Machine-learning estimates, not calculations

## rhombohedral LaAlO3, complex of an interstitial K atom and an interstitial Ni atom
ML-HSE06 hybrid DFT results
Eb (energy released on pairing) for Fermi level in the middle of the gap: -0.07 eV

## diamond cubic Si (Fd-3m), complex of a substitutional Pd impurity and a substitutional Se impurity
ML-predicted HSE06 hybrid DFT results
Eb (energy released on pairing) for neutral pair from neutral constituents: 1.53 eV

## zircon-type ZrSiO4, complex of a F-on-O substitution and a Ni-on-Si substitution
surrogate HSE06 hybrid DFT results
remark: shallow levels aren't counted
E(0/-1) - E_VBM: 2.28 eV

## rock-salt MgO, complex of a Cl-on-O substitution and an interstitial Mn atom
surrogate HSE06 hybrid DFT results
remark: shallow levels aren't counted
E(+3/+2) - E_VBM: 2.57 eV

## monoclinic HfO2 (P21/c), complex of a Li-on-Hf substitution and a Mn-on-Hf substitution
ML-estimated HSE06 hybrid DFT results
remark: shallow levels aren't counted
E(-3/-4) - E_VBM: 2.62 eV

## argutite (GeO2), complex of an interstitial H atom and an interstitial H atom
ML-HSE06 hybrid DFT results
Eb (energy released on pairing) for neutral pair from neutral constituents: 0.23 eV

## α-Al2O3 (R-3c), complex of a Sn-on-Al substitution and an interstitial Li atom
ML-predicted HSE06 hybrid DFT results
Eb (energy released on pairing) for neutral pair from neutral constituents: 3.23 eV

## alpha-quartz SiO2, complex of a K-on-Si substitution and a S-on-O substitution
estimated HSE06 hybrid DFT results
remark: shallow levels aren't counted
E(+1/-1) - E_VBM: 2.44 eV

## monoclinic ZrO2 (P21/c), Na interstitial migration, monoclinic, singly positive
ML-r2SCAN meta-GGA results
migration barrier: 2.32 eV

## 4H-SiC (P63mc), complex of a Mo-on-Si substitution and a N-on-C substitution
ML-estimated HSE06 hybrid DFT results
Eb (energy released on pairing) for neutral pair from neutral constituents: 1.75 eV

## wurtzite ZnO, complex of a Be-on-Zn substitution and an interstitial H atom
ML-estimated HSE06 hybrid DFT results
Eb (energy released on pairing) for Fermi level at the conduction band minimum: 0.42 eV

## zinc-blende InP, complex of a Ti-on-In substitution and an interstitial H atom
ML-HSE06 hybrid DFT results
Eb (energy released on pairing) for (Ti_In–H_i)^{+2} from Ti_In^{+1} + H_i^{+1}: -0.16 eV

## diamond-cubic Ge (Fd-3m), complex of a substitutional Pd impurity and an interstitial C atom
ML-estimated HSE06 hybrid DFT results
Eb (energy released on pairing) for (Pd_Ge–C_i)^{0} from Pd_Ge^{0} + C_i^{0}: 1.35 eV

## hexagonal BN, complex of a Br-on-N substitution and a Sb-on-B substitution
ML-HSE06 hybrid DFT results
Eb (energy released on pairing) for (Br_N–Sb_B)^{+2} from Br_N^{+2} + Sb_B^{0}: 1.02 eV

## monoclinic HfZrO4 (Pc), complex of an I-on-O substitution and an interstitial H atom, chemically ordered alloy
ML-predicted HSE06 hybrid DFT results
Eb (energy released on pairing) for (I_O–H_i)^{+8} from I_O^{+7} + H_i^{+1}: -0.59 eV

## zinc-blende GaAs (F-43m), complex of an Al-on-Ga substitution and a Hf-on-Ga substitution
surrogate HSE06 hybrid DFT results
Eb (energy released on pairing) for neutral pair from neutral constituents: -0.01 eV

## β-Si3N4, complex of a Li-on-Si substitution and a native Si interstitial
ML-HSE06 hybrid DFT results
remark: shallow levels aren't counted
E(+1/0) - E_VBM: 1.57 eV

## sphalerite-type CdTe, complex of an As-on-Te substitution and an I-on-Te substitution
ML-HSE06 hybrid DFT results
remark: shallow levels aren't counted
E(+2/0) - E_VBM: 0 eV

## hexagonal AlN (P63mc), Mn interstitial migration, wurtzite, net charge 0
estimated HSE06 hybrid DFT results
migration barrier: 1.24 eV

## CuAu-I ordered InGaAs2 (P-4m2), P on Ga's site next to interstitial Mn, an ordered alloy
surrogate HSE06 hybrid DFT results
Eb (energy released on pairing) for (P_Ga–Mn_i)^{+1} from P_Ga^{+1} + Mn_i^{0}: 0.75 eV

## 2H-WSe2 (P63/mmc), As on Se's site next to F on Se's site
ML-predicted HSE06 hybrid DFT results
Eb (energy released on pairing) for (As_Se–F_Se)^{0} from As_Se^{-1} + F_Se^{+1}: 0.62 eV

## cubic C (Fd-3m), complex of a substitutional Se impurity and an interstitial Fe atom
ML-predicted HSE06 hybrid DFT results
Eb (energy released on pairing) for (Se_C–Fe_i)^{+1} from Se_C^{0} + Fe_i^{+1}: 1.43 eV

## monoclinic Ga2O3, complex of a Mo-on-Ga substitution and a S-on-O substitution
ML-estimated HSE06 hybrid DFT results
Eb (energy released on pairing) for (Mo_Ga–S_O)^{+1} from Mo_Ga^{+1} + S_O^{0}: -0.03 eV

## cubic Sc2O3 (Ia-3), complex of a Te-on-O substitution and a vacant O site
estimated HSE06 hybrid DFT results
remark: shallow levels aren't counted
E(+6/+4) - E_VBM: 0.31 eV